Estimated by a model fitted to DFT

Compound & Case & Functional & Remark & Result \\
\hline
tetragonal rutile SnO2 & V_O defect adjacent to Be occupying one Sn site & estimated HSE06 & shallow levels aren't counted & +1/0 thermodynamic level below the CBM 2.05 eV \\
quartz-type GeO2 & nearest-neighbor pair of interstitial Cu and a P atom occupying a Ge site & ML-HSE06 & - & binding energy in the neutral charge state 2.89 eV \\
baddeleyite-type HfO2 & N occupying one O site with Sc substituting for Hf as its nearest neighbour & ML-HSE06 & - & neutral-state association energy 1.64 eV \\
4H-SiC & Ge-on-Si substitution immediately neighbouring one I atom in place of a host Si atom & ML-estimated HSE06 & - & binding energy (positive if they attract) (Ge_Si(0) + I_Si(+1) → Ge_Si–I_Si(+1)) -0.02 eV \\